Machine-learning estimates, not calculations

At the ML-predicted HSE06 level, the C_O-Ca_Hf complex in HfO2 (Pca21) (remark: shallow levels aren't counted) shows an energy of the -1/-2 transition above the valence band top of 3.58 eV.
At the ML-predicted HSE06 level, Ca on Al's site next to interstitial Cr in wurtzite AlN (remark: shallow levels aren't counted) shows a transition level above valence band (+2/+1) of 1.02 eV.